These calculated values have been blurred a little, so none is exact

InGaZnO4 (space group #10), N-for-O substitution complexed with a N-for-O substitution, ordered alloy
functional: approximate HSE06
binding energy (neutral defects, isolated defects minus complex): -0.14 eV

2H-MoS2 (space group P63/mmc), Cl on S's site next to Re on Mo's site
functional: approximate HSE06
(+1/0) CTL above the VBM: 0.61 eV

wurtzite GaN (space group #186), Ga self-interstitial complexed with a Mn-for-Ga substitution
functional: approximate HSE06
remark: Mn_Ga–Ga_i(+1) has rearranged away from the named sites
binding energy (neutral defects, isolated defects minus complex): 3.26 eV

HfSiO4 (space group I41/amd), N on O's site next to N on O's site
functional: approximate HSE06
(+2/+1) CTL above the VBM: 2.31 eV